Machine-learning estimates, not calculations

Q: What does estimated r2SCAN+rVV10 give for Pb (001) bonded to NbSi<sub>2</sub> (11−21) (remark: this method has passed no lab check, and failed one on pairs that react)?
A: The ideal work of separation is 1.4 J/m2.

Q: What does estimated r2SCAN+rVV10 give for orthorhombic Ru<sub>5</sub>Si<sub>3</sub> (110) on top of tetragonal BaSrTi<sub>2</sub>O<sub>6</sub> (100) [perovskite (110)] (remark: this method failed a lab check: work of separation)?
A: The ideal work of separation is 1.7 J/m2.

Task: estimate the estimated r2SCAN+rVV10 result for hexagonal Ta<sub>2</sub>GaC (0001) on top of trirutile MgSb<sub>2</sub>O<sub>6</sub> (101) (remark: this method failed a lab check: work of separation).
Answer: ideal work of separation 3.6 J/m2

Q: What does estimated r2SCAN+rVV10 give for Fm-3m NbN(100) on Imma MgB7(001) (remark: this method failed a lab check: work of separation)?
A: The ideal work of separation is 2.2 J/m2.

Task: estimate the estimated r2SCAN+rVV10 result for trigonal CuScS<sub>2</sub> (11-20) on top of sodalite-type Ca<sub>4</sub>Al<sub>6</sub>O<sub>13</sub> (100).
Answer: ideal work of separation 1 J/m2

Q: What does estimated r2SCAN+rVV10 give for Fm-3m NbC(100) on Fm-3m Ar(110) (remark: this method failed a lab check: work of separation)?
A: The ideal work of separation is 0.2 J/m2.

Task: estimate the estimated r2SCAN+rVV10 result for P6222 NbGe2(0001) on Fm-3m Ag(110).
Answer: ideal work of separation 2 J/m2

Task: estimate the estimated r2SCAN+rVV10 result for hexagonal Sr (10-11) on top of CrB-type NiB (010).
Answer: ideal work of separation 1.9 J/m2

Q: What does estimated r2SCAN+rVV10 give for Nowotny–Juza LiZnN (110) on top of trigonal Nd<sub>2</sub>O<sub>2</sub>Se (0001)?
A: The ideal work of separation is 1.3 J/m2.

Task: estimate the estimated r2SCAN+rVV10 result for P4/nmm PbClF(001) on P4mm PbTiO3(100).
Answer: ideal work of separation 0.8 J/m2

Q: What does estimated r2SCAN+rVV10 give for cubic MgAl<sub>2</sub>O<sub>4</sub> (100) on top of monoclinic Ga<sub>2</sub>Se<sub>3</sub> (010)?
A: The ideal work of separation is 1.4 J/m2.

Q: What does estimated r2SCAN+rVV10 give for B1 NdS (100) on top of hexagonal MoP (0001)?
A: The ideal work of separation is 2.6 J/m2.

Q: What does estimated r2SCAN+rVV10 give for Im-3m Ir3Ge7(100) on Fm-3m VN(100)?
A: The ideal work of separation is 1.6 J/m2.

Q: What does estimated r2SCAN+rVV10 give for P-Ti<sub>3</sub>AlC (100) on top of face-centered cubic Pb (110)?
A: The ideal work of separation is 1.8 J/m2.

Task: estimate the estimated r2SCAN+rVV10 result for tetragonal Ti<sub>5</sub>Se<sub>4</sub> (100) on top of hexagonal NbN (10-10).
Answer: ideal work of separation 0.7 J/m2

Task: estimate the estimated r2SCAN+rVV10 result for I-42d CuPN2(100) on P63/m AcCl3(10-10).
Answer: ideal work of separation 0.6 J/m2

Q: What does estimated r2SCAN+rVV10 give for Pm-3m PrB6(111) on P63/mmc Ti2AlN(0001)?
A: The ideal work of separation is 4.1 J/m2.

Q: What does estimated r2SCAN+rVV10 give for cubic ZrRh<sub>3</sub> (111) on top of tetragonal Nb<sub>5</sub>Si<sub>3</sub> (101)?
A: The ideal work of separation is 4.7 J/m2.

Q: What does estimated r2SCAN+rVV10 give for hexagonal ZnO (11-20) on top of hexagonal AlN (11-20)?
A: The ideal work of separation is 4.5 J/m2.

Q: What does estimated r2SCAN+rVV10 give for cubic LuMg (110) on top of cubic Rb<sub>2</sub>SnCl<sub>6</sub> (110) (remark: this method failed a lab check: work of separation)?
A: The ideal work of separation is 1.6 J/m2.

Task: estimate the estimated r2SCAN+rVV10 result for α-CaF<sub>2</sub> (110) on top of cubic Xe (110).
Answer: ideal work of separation 0.1 J/m2

Q: What does estimated r2SCAN+rVV10 give for AgMg (110) bonded to ZnWO<sub>4</sub> (010) (remark: this method failed a lab check: a work of adhesion's change between two substrates)?
A: The ideal work of separation is 1 J/m2.

Q: What does estimated r2SCAN+rVV10 give for Ti (0001) bonded to B-terminated YB<sub>2</sub> (0001) (remark: this method has passed no lab check, and failed one on pairs that react)?
A: The ideal work of separation is 7 J/m2.

Q: What does estimated r2SCAN+rVV10 give for P4/mcc NbTe4(110) on Fm-3m Pd(111)?
A: The ideal work of separation is 1.7 J/m2.